Ag2LiPSe4 [I41/a]; ML-r²SCAN shifted to the HSE06 gap; direct absorption at 589 nm: 0 per μm
Lu3S12Y5 [P1]; ML-r2SCAN; largest harvesting figure: 0.4 GPa